Values estimated by a neural network (not simulated directly).

Within ML-r²SCAN+rVV10, amorphous hafnium titanium lanthanum oxide (Hf$_{0.82}$Ti$_{0.11}$La$_{0.07}$O$_{1.965}$) (remark: a learned potential made the glass) is found to have a per-atom formation energy of -3.71 eV/atom.

Hf$_{44}$TiB$_{90}$ [Cmmm, no. 65] was studied in ML-r²SCAN, where its estimated energy band gap equals 0.00 eV.

Within ML-r²SCAN, the (2-1-16) surface of CoPdTe6 [R-3] is found to have a WF of 4.78 eV.

Within ML-DD-RSH-CAM, Li$_{\mathrm{Ca}}$ in grossular (Ca$_{3}$Al$_{2}$Si$_{3}$O$_{12}$) (remark: further charges may be stable) is found to have an acceptor ionization energy (-/0) of 2.52 eV.

Within ML-r²SCAN, Gd$_{5}$YAl$_{4}$ [P1, no. 1] is found to have an estimated energy band gap of 0.00 eV.

N$_{\mathrm{O}}$ in KCuU$_{2}$V$_{2}$O$_{12}$ [P2$_{1}$/c, no. 14] was studied in an ML model of the study of a defect (r²SCAN, against HSE06's band edges, with one trapped carrier's self-interaction removed) (remark: further charges may be stable), where its E$_{form}$ (mid-gap Fermi level, growth conditions favoring the defect) equals 3.50 eV.

Va$_{\mathrm{O}}$ in Sr$_{2}$GaTaO$_{6}$ [I4/m, no. 87] was studied in ML-r²SCAN with HSE06 band edges (remark: further charges may be stable), where its acceptor ionization energy (-/0) equals 4.77 eV.

Within ML-r²SCAN, an amorphous SiO$_{2}$–HfO$_{2}$ dielectric stack incorporating a layer of Ag–Bi–O with cation fractions of 75% Ag and 25% Bi (remark: a learned potential made the glass; this method failed a lab check; the HfO2 is largely crystalline) is found to have a threshold voltage shift ΔV$_{th}$ of -0.912 V.